Surrogate-model predictions

Compound & Method & Remark & Work of separation [J/m^2] \\
\hline
Cmcm ZrSi2(001) on Cmce Bi2TeO6(010) & estimated r²SCAN+rVV10 & this method failed a lab check: work of separation & 3.02 \\
cubic HfRu(110) grown on hexagonal TaB2(10-11) & estimated r²SCAN+rVV10 & - & 3.65 \\
cubic PrHg(111) grown on cubic TbMg(111) & estimated r²SCAN+rVV10 & - & 2.52 \\
Pm-3m RuAl(100) on Pnma YF3(010) & estimated r²SCAN+rVV10 & this method failed a lab check: work of separation & 0.66 \\